| formula | symmetry | functional | result |
|---|---|---|---|
| Zr$_2$AlPtAu$_{10}$ | P4$_2$/m, #84 | ML-r2SCAN | plasma energy ħω_p 3.61 eV |
| Sc$_2$CuAs$_2$ | P6$_3$mc, #186 | ML-r2SCAN | plasma energy ħω_p 2.59 eV |
| ScCo$_2$LiS | P4/mmm, #123 | ML-r2SCAN | plasma energy ħω_p 2.43 eV |
| LaAuTi | P6$_3$/mmc, #194 | ML-r2SCAN | plasma energy ħω_p 2.43 eV |
| Y$_2$FeC$_2$ | C2/m, #12 | ML-r2SCAN | plasma energy ħω_p 1.65 eV |
| BaScV$_{13}$Ag$_4$Mo$_2$ | P-3m1, #164 | ML-r2SCAN | plasma energy ħω_p 2.19 eV |
| Ba2AuGe | Cmcm | ML-r2SCAN | plasma energy ħω_p 2.33 eV |
| AlIn4AuSe8 | P42/mmc | ML-r2SCAN+rVV10 | plasma energy ħω_p 0.77 eV |
| Si$_4$Ni$_7$B$_2$PtAu | C2/m, #12 | ML-r2SCAN | plasma energy ħω_p 3.45 eV |
| LaAuZn$_2$ | R3m, #160 | ML-r2SCAN | plasma energy ħω_p 4.33 eV |
| TiVTe4 | P2/m | ML-r2SCAN, from the Fermi surface | mean plasma frequency 2.50 eV |
| Ni$_{12}$InSb$_3$ | P4/mmm, #123 | ML-r2SCAN | plasma energy ħω_p 2.77 eV |
| Sn$_5$Te$_2$As$_2$ | C2/m, #12 | ML-r2SCAN | plasma energy ħω_p 3.12 eV |
| Zr$_3$Ru$_5$Si$_2$ | P4/mbm, #127 | ML-r2SCAN | plasma energy ħω_p 1.92 eV |
| Ga$_3$NiB$_3$ | Cmcm, #63 | ML-r2SCAN | plasma energy ħω_p 5.07 eV |
| NdCuNb | P4/nmm | ML-r2SCAN | plasma energy ħω_p 4.18 eV |
| Ta$_2$Zn$_9$Ni$_{12}$W$_4$ | R-3m, #166 | ML-r2SCAN | plasma energy ħω_p 2.85 eV |
| La4AuN2 | Cmcm | ML-r2SCAN | plasma energy ħω_p 2.43 eV |
| Mg$_5$Rh$_2$ | R-3m, #166 | ML-r2SCAN | plasma energy ħω_p 4.89 eV |
| Zn$_5$Ga$_2$ | Pm, #6 | ML-r2SCAN | plasma energy ħω_p 8.19 eV |
| SrPdAu$_2$Ge | Imm2, #44 | ML-r2SCAN | plasma energy ħω_p 4.83 eV |
| Sc$_3$Hf$_2$ | R-3c, #167 | ML-r2SCAN | plasma energy ħω_p 2.30 eV |
| ZrIr$_3$Al$_2$ | P6/mmm, #191 | ML-r2SCAN | plasma energy ħω_p 5.64 eV |
| Hf$_5$Zr$_5$In$_3$Ga$_2$Ir$_3$Rh$_2$ | Imm2, #44 | ML-r2SCAN | plasma energy ħω_p 2.13 eV |